monoclinic Li3VAg3Cl8 (Cc, no. 9) by ML-r²SCAN+U+rVV10 → mean electron mass 0.5 electron masses
hexagonal CsScSeS (P6_3mc, no. 186) by ML-r²SCAN+rVV10 → mean electron mass 0.6 electron masses
orthorhombic Cu3NbTe2Se2 (Cmm2, no. 35) by ML-r²SCAN+rVV10 → mean electron mass 1.0 electron masses
monoclinic RhPSe (P2_1/c, no. 14) by ML-r2SCAN → mean electron mass 0.6 electron masses
orthorhombic CaCl2·H2O (Pnma, no. 62) by ML-r²SCAN+rVV10 → mean electron mass 0.6 electron masses
orthorhombic Ge3Si4P2S3 (C222, no. 21) by ML-r²SCAN+rVV10 → mean electron mass 0.4 electron masses
tetragonal ZnBe4Se5 (I-4, no. 82) by ML-r²SCAN+rVV10 → mean electron mass 0.4 electron masses
monoclinic YGa2F6 (C2/c, no. 15) by ML-r2SCAN → mean electron mass 1.6 electron masses
orthorhombic Hf3O3N2 (Cmcm, no. 63) by ML-r2SCAN → mean electron mass 1.2 electron masses
Cs4Nb2I4Cl7F (P-1) by ML-r²SCAN+rVV10 → mean electron mass 11 electron masses
triclinic Ni7Mn23O40 (P-1, no. 2) by ML-r²SCAN+U → mean electron mass 2.5 electron masses
tetragonal UAg2O2F4 (I-4m2, no. 119) by ML-r2SCAN → mean electron mass 35 electron masses